# Predictions of a model fitted to DFT for known or invented materials

Formula & Space group & Theory & Bulk modulus B0 [GPa] \\
\hline
YO & Cmmm, #65 & ML-r2SCAN & 102 \\
AlCrSnRu & P4/mmm & ML-r2SCAN & 138 \\
MgRhCd & I4/m & ML-r2SCAN & 98 \\
Rh2Ag4Y7Se4 & Cm, #8 & ML-r2SCAN & 73 \\